Crystal; Symmetry; Theory; CB spin-splitting coefficient α [eV Å]
Co4P2O7; P-1; ML-r2SCAN with spin–orbit coupling; 0.0000
Na2In2B2P4O16(OH)2; P-1; ML-r2SCAN with spin–orbit coupling; 0.0000
Cs2CdSe2; Ibam; ML-r2SCAN with spin–orbit coupling; 0.0000
Cs2Ca6TiCdP6S22; P-1; ML-r2SCAN with spin–orbit coupling; 0.0000
Cd2SiS4; I-4; ML-r2SCAN with spin–orbit coupling; 0.0585
Sc2HfO4(CN2); P-1; ML-r2SCAN with spin–orbit coupling; 0.0000
Be3SiAs2Po2; P-4m2; ML-r2SCAN with spin–orbit coupling; 0.1726
silver antimony disulfide; P-1; ML-r2SCAN with spin–orbit coupling; 0.0000